Estimates for ideal, clean interfaces

compound & method & remark & work of separation [J/m²] \\
\hline
ScSb (100) with a Cu$_{3}$Au (100) overlayer & ML-estimated r²SCAN+rVV10 & - & 2.04 \\
Ca$_{3}$PN (110) with a SrCl$_{2}$ (110) overlayer & ML-estimated r²SCAN+rVV10 & - & 0.77 \\
PaN (100) with a CoSi (110) overlayer & ML-estimated r²SCAN+rVV10 & - & 2.32 \\
Bi$_{2}$Ru$_{2}$O$_{7}$ (111) with a Co$_{2}$MnSn (111) overlayer & ML-estimated r²SCAN+rVV10 & - & 3.11 \\
Nb$_{2}$GaC (0001) with a Co$_{2}$MnAl (110) overlayer & ML-estimated r²SCAN+rVV10 & - & 4.76 \\
TiAl (001) with a ZrTe$_{2}$ (0001) overlayer & ML-estimated r²SCAN+rVV10 & - & 2.09 \\
Cs$_{2}$HgO$_{2}$ (110) with a LaOCl (001) overlayer & ML-estimated r²SCAN+rVV10 & - & 0.21 \\
LaBO$_{3}$ (101) with an In (110) overlayer & ML-estimated r²SCAN+rVV10 & this method failed a lab check: work of separation & 0.46 \\